crystal, space group, method, mean sound speed [km/s]
AgFe₂InGe₂, P2/m, ML-r²SCAN, 2.5